La6Zn3CdIn2S16 (P-1), Br on S's site, in the growth that favours it most; ML-r²SCAN with HSE06 band edges (remark: further charges may be stable); defect formation energy E^f for a mid-gap Fermi level: 0.2 eV
Mg2HgCdSe4 (I-42m), Zn on Mg's site, in the growth that favours it most; ML-r²SCAN+rVV10 with HSE06 band edges (remark: further charges may be stable); defect formation energy E^f for a mid-gap Fermi level: 0.0 eV
orthorhombic BaLaAuS₃ (Pnma), calcium replacing gold, at the allowed chemical potentials that minimize its formation energy; ML-r²SCAN+rVV10 with HSE06 band edges (remark: further charges may be stable); defect formation energy E^f for a mid-gap Fermi level: 2.1 eV
Zr2Co2Cu4O11 (R-3c), Eu on Cu's site, in the growth that favours it most; ML-r²SCAN with HSE06 band edges (remark: further charges may be stable); defect formation energy E^f for a mid-gap Fermi level: 1.9 eV
orthorhombic CaSnO₃, fluorine replacing oxygen, at the allowed chemical potentials that minimize its formation energy; ML-r²SCAN with HSE06 band edges (remark: further charges may be stable); defect formation energy E^f for a mid-gap Fermi level: -0.4 eV
Al4Ga2Ag6Se3S9 (Pmma), Si on Al's site, in the growth that favours it most; ML-r²SCAN with HSE06 band edges (remark: further charges may be stable); defect formation energy E^f for a mid-gap Fermi level: 0.7 eV
monoclinic Sc₂Si₂O₇ (C2/m), magnesium replacing scandium, at the allowed chemical potentials that minimize its formation energy; ML-r²SCAN with HSE06 band edges (remark: further charges may be stable); defect formation energy E^f for a mid-gap Fermi level: -0.1 eV
rhombohedral CaRh₂TiO₆ (R3), oxygen vacancy defect, at the allowed chemical potentials that minimize its formation energy; ML-r²SCAN with HSE06 band edges (remark: further charges may be stable); defect formation energy E^f for a mid-gap Fermi level: 2.1 eV
monoclinic Ag₂Y₂TeS₃ (C2), fluorine replacing sulfur, at the allowed chemical potentials that minimize its formation energy; ML-r²SCAN+rVV10 with HSE06 band edges (remark: further charges may be stable); defect formation energy E^f for a mid-gap Fermi level: 1.6 eV
monoclinic Cu₂MgSiSe₃S (Cm), fluorine replacing sulfur, at the allowed chemical potentials that minimize its formation energy; ML-r²SCAN with HSE06 band edges (remark: further charges may be stable); defect formation energy E^f for a mid-gap Fermi level: 2.2 eV
hexagonal GaN (P6₃mc), interstitial bromine atom; an ML model of the study of a defect (r²SCAN, against HSE06's band edges, with one trapped carrier's self-interaction removed) (remark: further charges may be stable); formation energy of the defect with the Fermi level at mid-gap, under growth conditions that favour it: 8.7 eV
hexagonal InSe (P6₃/mmc), oxygen replacing selenium; an ML model of the study of a defect (r²SCAN+rVV10, against HSE06's band edges) (remark: further charges may be stable); formation energy of the defect with the Fermi level at mid-gap, under growth conditions that favour it: 0.8 eV
monoclinic KBe₂P₃O₁₀ (C2/c), hafnium replacing phosphorus, at the allowed chemical potentials that minimize its formation energy; ML-r²SCAN with HSE06 band edges (remark: further charges may be stable); defect formation energy E^f for a mid-gap Fermi level: 2.1 eV
monoclinic HfSe₃ (P2₁/m), interstitial hydrogen atom, at the allowed chemical potentials that minimize its formation energy; ML-r²SCAN+rVV10 with HSE06 band edges (remark: further charges may be stable); defect formation energy E^f for a mid-gap Fermi level: 1.7 eV
monoclinic Be₄SnAs₁₁ (C2/c), interstitial nitrogen atom; an ML model of the study of a defect (r²SCAN+rVV10, against HSE06's band edges) (remark: further charges may be stable); formation energy of the defect with the Fermi level at mid-gap, under growth conditions that favour it: 3.1 eV
orthorhombic BeZn₄Se₄S (Imm2), arsenic replacing selenium; an ML model of the study of a defect (r²SCAN, against HSE06's band edges, with one trapped carrier's self-interaction removed) (remark: further charges may be stable); formation energy of the defect with the Fermi level at mid-gap, under growth conditions that favour it: 0.4 eV